These calculated values have been blurred a little, so none is exact

## bixbyite Y2O3, F_O-F_O complex
approximate HSE06 results
binding energy associated with F_O(-1) + F_O(0) → F_O–F_O(-1): 0.54 eV

## monoclinic ZrO2 [P21/c], La-on-Zr substitution next to substitutional N on the O site
approximate HSE06 results
remark: the host may rearrange around La_Zr–N_O(+6); La_Zr–N_O(+6) may not be converged; the host may rearrange around La_Zr(+1)
stabilization energy of the pair in La_Zr(+1) + N_O(+5) → La_Zr–N_O(+6): 1.13 eV

## 4H-SiC, Mg_Si substitutional defect as a nearest neighbour of the Si vacancy
approximate HSE06 results
remark: Mg_Si–v_Si(-2) can rearrange into a lower defect; Mg_Si–v_Si(-3) can rearrange into a lower defect; Mg_Si–v_Si can rearrange into a lower defect
-2/-3 ionization level above the VBM: 1.67 eV

## β-Ga2O3, complex of sulfur at an oxygen site and a V_Ga vacancy
approximate HSE06 results
remark: S_O–v_Ga(+5) may not be converged; S_O–v_Ga(+3) can rearrange into a lower defect; S_O–v_Ga can rearrange into a lower defect
thermodynamic charge transition level (+5/+3) from the valence band: 1.68 eV

## bulk 2H-WSe2, Cl on Se's site next to a vacancy of Se
approximate HSE06 results
binding energy (attraction positive) for Cl_Se(0) + v_Se(-1) → Cl_Se–v_Se(-1): 0.46 eV

## LiTaO3 [R3c], F(i) in charge state +1, rhombohedral
approximate r2SCAN results
remark: The r2SCAN search in 80 sites also met a path whose top is at only about 2.2 eV; At the highest saddle the closed shell isn't the lowest electronic state
long-range migration barrier (in all three dimensions): 2.61 eV

## diamond cubic Si [Fd-3m], Ge on Si's site next to a vacancy of Si
approximate HSE06 results
remark: the host may rearrange around Ge_Si–v_Si(-2); the host may rearrange around v_Si(-2)
association energy for Ge_Si(0) + v_Si(-2) → Ge_Si–v_Si(-2): 0.35 eV

## HfSiO4 [I41/amd], Pt in interstitial configuration in the +2 charge state, zircon-type
approximate HSE06 results
rate-limiting migration barrier (along [0 0 1]): 0.84 eV

## ferroelectric orthorhombic HfO2, first-neighbour pair formed by Ta occupying one Hf site and N substituting for O
approximate HSE06 results
transition level above valence band (+2/+1): 1.63 eV

## α-Al2O3, La on the Al sublattice next to La on the Al sublattice
approximate HSE06 results
fixed-charge binding energy (q = 0): 0.35 eV

## orthorhombic Si2N2O, nearest-neighbour configuration of the V_N defect and F at a site normally held by O
approximate HSE06 results
remark: F_O–v_N(0) can rearrange into a lower defect; F_O–v_N can rearrange into a lower defect
energy of the +2/0 transition above the valence band top: 2.87 eV

## hexagonal BN, complex of a C_N substitution and the N vacancy
approximate HSE06 results
remark: C_N–v_N(+2) has rearranged away from the named sites
energy lowering upon pairing, C_N(+1) + v_N(+1) → C_N–v_N(+2): 0.55 eV

## SnO2 [P42/mnm], Be migration by the interstitial mechanism, rutile, charge +2
approximate HSE06 results
hopping barrier for long-range diffusion (along [0 0 1]): 0.75 eV

## wurtzite GaN, nearest-neighbor pair of Cd replacing a Ga atom and substitutional Ca on the Ga sublattice
approximate HSE06 results
complex binding energy, Ca_Ga(0) + Cd_Ga(-1) → Ca_Ga–Cd_Ga(-1): -0.35 eV

## fluorite CaF2, interstitial La with charge +3
approximate r2SCAN results
energy barrier for diffusion (excluding formation) (in all three dimensions): 3.54 eV

## bulk 2H-MoS2, Nb occupying one Mo site directly beside substitutional F on the S site
approximate HSE06 results
binding energy associated with F_S(+1) + Nb_Mo(-1) → F_S–Nb_Mo(0): 1.23 eV